Surrogate-model predictions

When a complex of a Na atom at an interstitial site and interstitial Na in diamond cubic Si is calculated with estimated HSE06 (remark: shallow levels aren't counted), the location of ε(+2/0) above the valence band edge is 0.98 eV.
When nitrogen migration by the interstitial mechanism in GaSb (space group F-43m) (zinc-blende, charge -2) is calculated with ML-predicted r2SCAN, the migration barrier is 1.13 eV.
We ran ML-HSE06 on sodium substituting for hafnium beside copper in place of one hafnium atom in HfZrO4 (space group Pc) (an ordered alloy) (remark: shallow levels aren't counted) and found that its transition level above valence band (-4/-5) is 2.39 eV.
We ran surrogate HSE06 on Ga on P's site next to interstitial H in zinc-blende InP and found that its binding energy with the Fermi level at mid-gap is 0.96 eV.
We ran ML-estimated r2SCAN on N-site Sn with an adjacent N vacancy in TaN (WC-type) and found that its energy barrier for diffusion (excluding formation) is 5.33 eV.
When the Re_Si-Y_Si pair in α-quartz SiO2 is calculated with ML-estimated HSE06, the stabilization energy of the pair in Re_Si(+2) + Y_Si(0) → Re_Si–Y_Si(+2) is 1.91 eV.
We ran ML-estimated HSE06 on Ta substituting for Si next to Te replacing a Si atom in 4H-SiC (remark: shallow levels aren't counted) and found that its transition level above valence band (+1/0) is 2.39 eV.
We ran ML-estimated HSE06 on the K_i-Li_i complex in monoclinic HfO2 (space group P21/c) and found that its binding energy evaluated at the conduction band's bottom is 0.31 eV.
We ran ML-predicted HSE06 on Ga substituting for O paired with In substituting for Al in α-Al2O3 (remark: shallow levels aren't counted) and found that its ε(-3/-4) − E_V is 8.1 eV.
When a Mn_Ca substitution paired with interstitial N in fluorite CaF2 is calculated with ML-HSE06 (remark: shallow levels aren't counted), the energy of the +1/0 transition above the valence band top is 3.4 eV.
We ran ML-HSE06 on C at a Ge site paired with Y replacing a Ge atom in quartz-type GeO2 and found that its binding energy at E_F = mid-gap is 0.93 eV.
When the Ta-on-Ga substitution and Li occupying one Ga site on neighbouring sites in β-Ga2O3 is calculated with ML-estimated HSE06 (remark: shallow levels aren't counted), the ε(+1/0) measured down from the conduction band edge is 3.27 eV.